Machine-learning estimates, not calculations

Crystal & Symmetry & System & Functional & Migration barrier [eV] \\
\hline
tin monoxide & #129 & palladium hopping between interstitial positions, tetragonal, q=+1 & surrogate DFT-HSE06 & 0.59 \\